Neither calculated nor measured, every value below is a machine-learned model's estimate of what the named method would find. Some random noise has been added.

[ML-DFT-HSE06] The pairing energy for neutral pair from neutral constituents (positive = bound) for Li on Zn's site next to N on Se's site in zinc-blende ZnSe (F-43m) is about 0.62 eV.
ML-DFT-HSE06 puts the E_bind (> 0 is attractive) for neutral pair from neutral constituents for interstitial H next to interstitial W in diamond cubic Si (Fd-3m) at about 1.1 eV.
The ML-DFT-HSE06 number for the E_b (neutral defects, positive = bound) of a Cd-for-Ge substitution neighboring an In-for-Ge substitution in zincblende SiGe (modeled as an ordered alloy) is about 0.83 eV.
Our ML-r2SCAN+rVV10 estimate of the relaxed interfacial work of separation for TiN(001) on ThO2(110) with P at 3.8 atoms per nm² where the two meet (remark: this method failed a lab check: a work of adhesion's change between two substrates) is about 0.8 J m⁻².
The ML-DFT-r2SCAN value of the relaxed separation work (lower of the values for leaving the impurity on the film or on the substrate) for the Al(111)/B-ended ZrB2(0001) interface with Cl at 0.33 monolayer coverage (remark: not checked against measurements) is about 1.4 J m⁻².
Question: For a substitutional Pt impurity neighboring Ru at an interstitial site (Pt$_\text{Si}$–Ru$_\text{i}$) in diamond cubic silicon (Fd-3m), what is the binding energy E$_{b}$ for neutral pair from neutral constituents (positive means attraction) in ML-DFT-HSE06? Answer: 1.3 eV.
Checked the ML-DFT-r2SCAN relaxed interfacial work of separation for the RuAl(110)/TiC(001) interface after the addition of S impurities at 1.2e15 cm⁻² (remark: not checked against measurements) and got 1.0 J m⁻².
Turning to an interface holding Si at 0.56 monolayer coverage between Ag(001) and Sr-ended SrHfO3(010) (remark: this method failed a lab check: a work of adhesion's change between two substrates), the ML-r2SCAN+rVV10 relaxed adhesion energy (work per area to split the interface, minimized over which surface keeps the impurity) amounts to 1.3 J m⁻².
In the ML-DFT-r2SCAN description of N on the Si sublattice at the boundary between Si3Ge(001) and a film of amorphous Al2O3 (remark: an idealized interface; a learned potential made the glass), the best-site segregation energy is -2.21 eV.
Result for a single Sn atom replacing Si at the interface of LaPd3 on Si(001) (remark: an idealized interface), ML-DFT-r2SCAN level, interface segregation energy: -0.13 eV.
Estimated binding energy (positive if they attract) (between neutral defects) for a Ga–Pd defect pair (Ga_Si–Pd_Si) in diamond cubic Si (Fd-3m, No. 227) (ML-DFT-HSE06): about 0.25 eV.
With ML-DFT-r2SCAN, the segregation energy (best interface site versus semiconductor bulk, negative values favour pile-up) for the Nb_i defect at the interface between W and Si(111) (remark: an idealized interface) is about -1.9 eV.
If ML-r2SCAN+rVV10 is used for the Sn(100)/TaSi2(10-11) interface with F at an areal density of 9.0 nm^-2 (remark: this method has passed no lab check, and failed one on pairs that react), the resulting work of adhesion (energy per area to part the interface into relaxed surfaces, leaving the impurity where the energy is lower) is about 0.7 J m⁻².
According to ML-DFT-HSE06, the pairing energy (neutral defects, isolated defects minus complex) for the Be–Cr complex (Be_Ge–Cr_Ge) in zinc-blende Si₀.₅Ge₀.₅ (F-43m, chemically ordered alloy) equals 0.3 eV.
The ML-r2SCAN+rVV10 number for the relaxed adhesion energy (work per area to split the interface, minimized over which surface keeps the impurity) of the interface between NiAl(110) and LaScO3(100) containing a sheet density of 8.7e14 Mn atoms per cm² (remark: this method failed a lab check: a work of adhesion's change between two substrates) is 1.9 J m⁻².
The ML-DFT-r2SCAN value of the interface segregation energy (referenced to the dopant inside the semiconductor, negative if the best interface site attracts it) for interstitial Fe at an interface site in the amorphous Nb0.9Ti0.1O2.45/SiGe(001) stack (remark: an idealized interface; a learned potential made the glass) is 0.2 eV.
Note that the ML-DFT-HSE06 association energy (neutral pair from neutral constituents, positive if bound) for Be on Si's site next to Fe on Ge's site in zinc-blende SiGe (F-43m, an ordered alloy) is 0.26 eV.
For the segregation energy per atom (most stable interface position minus a position inside the semiconductor) of an extra Ru atom between lattice sites at the buried interface of YB2 (relaxed from COD 1510853)-covered Si(001) (remark: an idealized interface), ML-DFT-r2SCAN yields -3.1 eV.
